# Approximate values from a learned model for materials that may not exist (not first-principles results)

formula, functional, remark, electron Schottky barrier [eV]
Cr₃Si contact on Ga₂AsSb(110), ML-r2SCAN with HSE06 band edges, this method failed a lab check, 0.0
ReB2 on Ge(111), ML-r2SCAN with HSE06 band edges, this method failed a lab check, 0.6